# Estimates from a network trained on simulations (not first-principles results)

CaYO(AlO3) in Pnma / ML-r2SCAN shifted to the HSE06 gap / n(0) 1.77
Al₂LaIO₆ in R3̄ / ML-r2SCAN shifted to the HSE06 gap / n(0) 1.97
RaSrPo₂ in R3̄m / ML-r2SCAN+rVV10 shifted to the HSE06 gap / n(0) 2.51
strontium scandium oxide SrSc₂O₄ in Pbcm / ML-r2SCAN+U shifted to the HSE06 gap / n(0) 1.96
sodium calcium zirconium oxide Na₂CaZrO₄ in P2/m / ML-r2SCAN shifted to the HSE06 gap / n(0) 1.82
CaY2Ag2O5 in C2/m / ML-r2SCAN shifted to the HSE06 gap / n(0) 2.04
CsScCdSe3 in Cmcm / ML-r2SCAN+rVV10 shifted to the HSE06 gap / n(0) 2.40
intermetallic Cs₃RbLi₂Bi₂ in P3m1 / ML-r2SCAN+rVV10 shifted to the HSE06 gap / n(0) 2.65
BaMn₂TiMo₂O₁₀ in P2₁/m / ML-r2SCAN+U shifted to the HSE06 gap / n(0) 2.24
LiPo₃Cl₈ in Cmce / ML-r2SCAN shifted to the HSE06 gap / n(0) 2.37
Tl₂PoBr₂Cl₄ in I4/m / ML-r2SCAN+rVV10 shifted to the HSE06 gap / n(0) 2.24
AcGaTeO₆ in P312 / ML-r2SCAN shifted to the HSE06 gap / n(0) 1.83
C₁₅H₁₂CdN₄O₄ in P1̄ / ML-r2SCAN+rVV10 shifted to the HSE06 gap / n(0) 1.79
C₁₁H₇Cl₂NS in P2₁ / ML-r2SCAN+rVV10 shifted to the HSE06 gap / n(0) 1.88
Ba₂SnPo₂Se₂ in P2₁/m / ML-r2SCAN shifted to the HSE06 gap + SOC / n(0) 2.90
C₃₀H₁₆Te₄ in P1̄ / ML-r2SCAN+rVV10 shifted to the HSE06 gap / n(0) 2.25
ZnInGaO2S2 in C2 / ML-r2SCAN+rVV10 shifted to the HSE06 gap / n(0) 2.19
aluminum indium oxide Al₂In₄O₉ in P1 / ML-r2SCAN shifted to the HSE06 gap / n(0) 1.92
CdCrIO₆ in P312 / ML-r2SCAN+U shifted to the HSE06 gap / n(0) 2.02
potassium bismuth tantalum oxide K₈Bi₃Ta₅O₂₄ in Pm3̄m / ML-r2SCAN shifted to the HSE06 gap / n(0) 2.12
francium potassium iron fluoride Fr₂KFeF₆ in Fm3̄m / ML-r2SCAN+U shifted to the HSE06 gap / n(0) 1.544
C₇H₆Ta₆O₆ in P1̄ / ML-r2SCAN+rVV10 shifted to the HSE06 gap / n(0) 2.60
Rb4Na2TeO6 in P21/c / ML-r2SCAN shifted to the HSE06 gap / n(0) 1.72
iridium neptunium oxide IrNp₃O₁₀ in P1̄ / ML-r2SCAN shifted to the HSE06 gap / n(0) 2.51